Surrogate-model predictions

orthorhombic NiSi(001)/rhombohedral ZnSnF6(01-12)
functional: ML-r2SCAN+rVV10
remark: this method failed a lab check: work of separation
ideal work of separation (W_sep): 0.8 J m-2

cubic TmAu(110)/sillenite Bi12GeO20(100)
functional: ML-r2SCAN+rVV10
remark: this method failed a lab check: work of separation
ideal work of separation (W_sep): 2.4 J m-2

P213 OsSi(100) on I4/mmm Ba2ZrS4(001)
functional: ML-r2SCAN+rVV10
ideal work of separation (W_sep): 1.7 J m-2

Fddd RuAl2(111) on C2/m In2Ge2O7(010)
functional: ML-r2SCAN+rVV10
ideal work of separation (W_sep): 2.8 J m-2